Estimates for ideal, clean interfaces

Crystal; Method; Work of separation W_sep [J/m²]
rhombohedral B₆P (011̄2)/layered LiNbO₂ (0001) interface; ML-r2SCAN+rVV10; 0.9
monoclinic Ir₄Si₅ (001)/hexagonal Ti₃Se₄ (112̄0) interface; ML-r2SCAN+rVV10; 1.2